ML-r²SCAN+D3 predicts that Se₄₆Te₃₅Si₁₀Ge₉ glass (remark: a learned potential made the glass) has an estimated band gap excluding tail states of 1.35 eV.
ML-r²SCAN with HSE06 band edges predicts that the 6H-SiC (0001̄)–Cr₃Si interface (remark: this method failed a lab check) has an electron Schottky barrier of 1.12 eV.